Learned estimates of DFT results for real and hypothetical materials

ML-DFT (r2SCAN) gives SnBGaO4 (P212121) an average sound speed v_avg of 3.31 km/s.
ML-DFT-PBEsol gives TaAg2 (I4/mmm) a mass density of 12.9 g/cm³.